# Values estimated by a neural network for real and hypothetical materials (not first-principles results)

[ML-DFT-r2SCAN] NbAu₂ deposited on Cd₂SeTe(001): energy per unit interface area = 0.9 J m-2
[ML-DFT-r2SCAN] AuAl₂ deposited on 4H-SiC(0001̄): energy per unit interface area = 1.9 J m-2
[ML-DFT-r2SCAN] Ti₂Pd₃ deposited on AlGaN₂(0001̄): energy per unit interface area = 0.6 J m-2
[ML-DFT-r2SCAN] TiCu₂Al deposited on ZnTe(110): energy per unit interface area = 1.0 J m-2
[ML-DFT-r2SCAN] Pt₃Sn deposited on CdSe(0001̄): energy per unit interface area = 0.8 J m-2
[ML-DFT-r2SCAN] Zr₂Ga deposited on AlGaN₂(101̄0): energy per unit interface area = -0.4 J m-2
[ML-DFT-r2SCAN] TiC deposited on 3C-SiC(110): energy per unit interface area = 2.2 J m-2
[ML-DFT-r2SCAN] Zr₃In deposited on AlGaSb₂(001): energy per unit interface area = 0.0 J m-2
[ML-DFT-r2SCAN] Hf₅Sn₃ deposited on Ge(100): energy per unit interface area = 0.2 J m-2
[ML-DFT-r2SCAN] PtGe2 on ZnTe(110): energy per unit interface area = 0.8 J m-2
[ML-DFT-r2SCAN] LaIr₂ deposited on AlGaN₂(0001): energy per unit interface area = 1.3 J m-2
[ML-DFT-r2SCAN] Nb3Pt on InAlAs2(001): energy per unit interface area = 0.7 J m-2
[ML-DFT-r2SCAN] Ba deposited on CdS(101̄0): energy per unit interface area = -4.5 J m-2
[ML-DFT-r2SCAN] Er5Si3 on Si(001), with segregated As: energy per unit interface area = 0.2 J m-2
[ML-DFT-r2SCAN] MgAu on ZnTe(001): energy per unit interface area = 0.4 J m-2
[ML-DFT-r2SCAN] ScIr2 on α-Ga2O3(0001): energy per unit interface area = -1.3 J m-2